C$_{14}$H$_{8}$Cu$_{2}$Br$_{6}$O in C2/c, V$_{Br}^{0}$, at the Br-rich extreme | ML-r²SCAN+rVV10 | defect formation enthalpy ΔH$_{f}$: 2.14 eV
Sc2O3 in C2/m, neutral O vacancy, O-rich | ML-DFT (r2SCAN) | defect formation enthalpy ΔH$_{f}$: 6.63 eV
GeHLaRu in P4/nmm, V$_{La}^{0}$, at the La-rich extreme | ML-DFT (r2SCAN) | defect formation enthalpy ΔH$_{f}$: 4.88 eV
AsMg$_{3}$N in Pnma, V$_{N}^{0}$, at the N-rich extreme | ML-DFT (r2SCAN) | defect formation enthalpy ΔH$_{f}$: 4.29 eV
Hf$_{8}$Mg$_{15}$O$_{32}$Pd in P1, V$_{O}^{0}$, at the O-rich extreme | ML-DFT (r2SCAN) | defect formation enthalpy ΔH$_{f}$: 4.29 eV
NbPd2 in I4/mmm, neutral Pd vacancy, Pd-rich | ML-DFT (r2SCAN) | defect formation enthalpy ΔH$_{f}$: 2.10 eV
CaSi$_{2}$Te$_{6}$Zn in C2/c, V$_{Ca}^{0}$, at the Ca-rich extreme | ML-DFT (r2SCAN) | defect formation enthalpy ΔH$_{f}$: 4.90 eV
Cu$_{2}$S$_{2}$Sr in Fddd, V$_{S}^{0}$, at the S-rich extreme | ML-DFT (r2SCAN) | defect formation enthalpy ΔH$_{f}$: 3.16 eV
Al$_{5}$N$_{2}$Pt$_{3}$ in Ibam, V$_{N}^{0}$, at the N-rich extreme | ML-DFT (r2SCAN) | defect formation enthalpy ΔH$_{f}$: 2.31 eV
infinite-layer CaCuO$_{2}$, V$_{Ca}^{0}$, at the Ca-rich extreme | ML-DFT (r2SCAN) | defect formation enthalpy ΔH$_{f}$: 7.38 eV
K4Ru2H7P4O18 in P21/c, neutral O vacancy, O-rich | ML-DFT (r2SCAN) | defect formation enthalpy ΔH$_{f}$: 3.57 eV
Co$_{3}$Mn$_{2}$Nb in Cmmm, V$_{Mn}^{0}$, at the Mn-rich extreme | ML-DFT (r2SCAN) | defect formation enthalpy ΔH$_{f}$: 2.34 eV